# Neural-network predictions for real and hypothetical materials (not simulated directly)

Calculations on Mg7NiO8 (P4/mmm, No. 123) with ML-PBE0 yield an electronic permittivity of 3.23.

With ML-r2SCAN+rVV10, we obtain for SrCN2(01-12) with a PrH2(111) overlayer, coincidence cell 2 (remark: this method failed a lab check) a work of separation of 0.61 J/m².

Calculations on bilayer PI3 with ML-r2SCAN+rVV10 (remark: this method failed a lab check) yield a work of separation of 0.202 J/m².

Calculations on CaNi8Cu4 (I4/mmm, No. 139) with ML-r²SCAN yield a shear modulus of 67 GPa.

Calculations on amorphous Si0.53Y0.47O0.723N0.695 with ML-r2SCAN with HSE06's shift (remark: a learned potential made the glass; this method failed a lab check) yield an estimated Tauc gap of 4.25 eV.

With ML-r²SCAN, we obtain for YMnCuGe2 (I-4m2, No. 119) a formation energy of -0.56 eV per atom.

Calculations on Ni7AlSb2P2 (I4/mmm, No. 139) with ML-r²SCAN yield a formation energy of -0.39 eV per atom.

Calculations on the Au9ZnSb2 (113) surface (P4/mmm, No. 123) with ML-PBEsol yield a work function of 4.85 eV.

With ML-r2SCAN+rVV10 with HSE06 band edges, we obtain for 1L-SnSe in contact with CuZn(110) (remark: this method failed a lab check) an electron barrier of 0.76 eV.

With ML-r2SCAN+rVV10, we obtain for Ba3PtO4 (P4/mbm, No. 127) an estimated band gap of 1.52 eV.

Calculations on the InHf2O (131) surface (Cmmm, No. 65) with an ML model of the study of adsorption in HSE06 (starting from r2SCAN+rVV10's structures) yield an adsorption energy of H by HSE06 of -1.00 eV.

With ML-r2SCAN+rVV10, we obtain for Ti2Co2SnTe (I-42d, No. 122) (temperature: 300) a mean lattice thermal conductivity with one isotope of each element at 300 K by the Boltzmann equation in r2SCAN of 19.2 W/(m K).

Calculations on ZnWO3 (P-1) with ML-HSE06 yield an estimated band gap of 1.10 eV.

Calculations on amorphous Zr37Hf33Lu15Ti15 oxide with ML-r2SCAN with HSE06's shift (remark: a learned potential made the glass; this method failed a lab check) yield an estimated Tauc gap of 4.45 eV.

With ML-r2SCAN+U and HSE06, we obtain for orthorhombic cordierite Mg2Al4Si5O18 a static dielectric constant of 4.93.

With ML-r2SCAN+rVV10, we obtain for amorphous 53TeO2-26ZrO2-15SiO2-6GeO2 (mol%) (remark: a learned potential made the glass) a formation energy of -2.06 eV/atom.

With ML-r²SCAN, we obtain for the Rb2Ge2S5 (10-11) surface (C2/m, No. 12) a surface energy of 0.14 J/m².

With ML-r2SCAN+rVV10, we obtain for VAt2 (P-3m1) a formation energy of -0.59 eV per atom.

With ML-r²SCAN, we obtain for monoclinic K3Na(SeO4)2 an estimated band gap of 4.71 eV.

Calculations on a neutral missing Li atom in LiYZnP2 (P3m1, No. 156) (Li-rich) with ML-r2SCAN+rVV10 yield a formation energy of 1.84 eV.

With ML-HSE06 + SOC, we obtain for the ZnS0.625Se0.125Te0.25/Al0.25Ga0.75As0.1875P0.8125 interface grown on GaAs0.5P0.5(001) (remark: this method failed a lab check) an electron barrier from the first layer into the second of 0.01 eV.

Calculations on C15H9BrCl2O (P21, No. 4) with ML-r²SCAN yield a hole mass of 8.1 m_e.

Calculations on GeIrO3 (R-3, No. 148) with ML-r2SCAN, quasi-harmonic to first order yield a mean linear thermal expansion at 300 K by r2SCAN of 5.9 10⁻⁶/K.

With ML-r²SCAN, we obtain for Ca2Al2SiAs4 (Cmcm, No. 63) a formation energy of -0.76 eV per atom.